Output of a DFT surrogate

R-3m KHoS2(0001) on P-6c2 BaTiSi3O9(0001) by ML-r2SCAN+rVV10 with HSE06 band edges (remark: 4f levels left out) -> valence band offset ΔE_v (positive if lower in BaTiSi3O9) 2.16 eV
cubic Rb2Te(111) grown on cubic PbTe(100) by ML-r2SCAN+rVV10 with HSE06 band edges -> valence band offset ΔE_v (positive if lower in PbTe) -0.33 eV